Estimated by a model fitted to DFT

NbRh3(100) on top of tungsten monoboride (001) was studied in ML-predicted r2SCAN+rVV10, where its work of separation equals 5.29 J/m².